Properties predicted by machine learning for materials that may not exist (not first-principles results):

ML-r2SCAN+rVV10 with HSE06 band edges run on R-3m Sb2Te3(0001) on P4/nmm BaZrN2(001) finished: E_v(Sb₂Te₃) - E_v(BaZrN₂) = -0.09 eV
ML-GGA-PBEsol run on Sc₂P₂PdNi (#123) finished: predicted energy band gap = 0.00 eV
an ML model of the study of adsorption in HSE06 (starting from r2SCAN's structures) run on CeTiO (#166), (0001) surface plane finished: E_ads(S) from HSE06 = -3.17 eV
ML-r²SCAN run on a-Fe₇₀B₂₃Nb₇ (remark: a learned potential made the glass) finished: material density = 7.42 g/cm³